About these data: all values are estimated by a machine-learned model of the named method and are neither calculated nor measured. Some random noise has been added.

The estimated r2SCAN+rVV10 separation energy per unit area (after relaxation, impurity kept on the side that minimizes the energy) for the Pt(001)/lithium niobate-type LiTaO3(10-10) interface after the addition of N at a coverage of 0.71 ML (remark: this method failed a lab check: a work of adhesion's change between two substrates) is about 0.37 J/m2.
Modelling a single vanadium interstitial and the Nb_i defect on neighbouring sites in silicon (remark: all defects neutral) with estimated HSE06, one finds that the defect-defect binding energy is about 1.0 eV.
With exchange and correlation described by estimated HSE06, the binding energy (energy released when two neutral defects form a neutral pair) for the first-neighbour pair formed by one Ni atom in an interstitial position and the Ag interstitial in silicon is 0.5 eV.
If estimated r2SCAN+rVV10 is used for Ga(010) in contact with MgF2(100) (rutile structure) across an interface containing C at 6.3 atoms per nm² (remark: this method failed a lab check: a work of adhesion's change between two substrates), the resulting work of separation after relaxation is 0.5 J/m².
The predicted bulk-to-interface transfer energy (dopant energy at the best interface site minus that in the semiconductor) for one F atom in an interstitial position at an interface site in the amorphous Al0.9Mg0.1O1.45/SiGe(001) stack (remark: an idealized interface; a learned potential made the glass), using estimated r2SCAN, is about -0.91 eV.
Method: estimated HSE06; property: pair binding energy (neutral charge states, negative if unbound); structure: a defect pair in SiGe, ordered as zinc blende (the real alloy is random) with P at a site normally held by Ge next to the Nb-on-Si substitution; value: 1.4 eV.
The work of separation for a layer of Sn(100) on a substrate of B-ended aluminium diboride-type ScB2(0001) with B at an areal density of 11.7 nm^-2 sandwiched between them (remark: this method has passed no lab check, and failed one on pairs that react), according to estimated r2SCAN+rVV10, is about 1.3 J/m2.
In this work, the segregation energy (final minus initial energy as the dopant leaves the semiconductor interior for the best interface site) for a single C interstitial in the interfacial region of Mo/SiGe(001) (remark: an idealized interface) at the estimated r2SCAN level is -2.3 eV.
For a single GaN2V defect in silicon, the total neutral-cluster binding energy expected from estimated HSE06 is 6.2 eV.
The defect-pair binding energy (all species neutral, positive for attraction) that estimated HSE06 assigns to the first-neighbour pair formed by an extra Li atom between lattice sites and one S atom in place of a host N atom in AlN is 0.51 eV.
Method: estimated HSE06; property: binding energy (neutral pair relative to its separate neutral parts, positive if bound); structure: the nearest-neighbour pair of the Ru-on-Ge substitution and an extra Co atom between lattice sites in germanium; value: 1.2 eV.
Checked the estimated r2SCAN interface segregation energy (referenced to the dopant inside the semiconductor, negative if the best interface site attracts it) for Ti3Rh5 (relaxed from COD 1523696) on Si(111) with one P atom in place of a host Si atom at the interface (remark: an idealized interface) and got about -1.05 eV.
For one Cu atom in an interstitial position at the CaSi/Si(110) interface (remark: an idealized interface), estimated r2SCAN gives the segregation energy (energy change on moving the dopant from inside the semiconductor to its most stable interface site) as -0.9 eV.
Question: For the 1NN complex of substitutional Sc on the Ge site with Sr substituting for Si in SiGe, what is the neutral complex binding energy in estimated HSE06? Answer: 2.23 eV.
Note on interstitial Pt sitting between the PtSi film and the SiGe(110) surface (remark: an idealized interface): segregation energy with estimated r2SCAN is -2.2 eV.
For the binding energy (separated minus paired, all defects neutral) of Bi substituting for O immediately neighbouring the Ru interstitial in GeO2 (P42/mnm), estimated HSE06 yields 1.2 eV.
Method: estimated HSE06; property: binding energy (cost of moving the two defects far apart, all species neutral); structure: an extra Zr atom between lattice sites adjacent to an interstitial Ti atom in Ge (Fd-3m); value: about 1.56 eV.
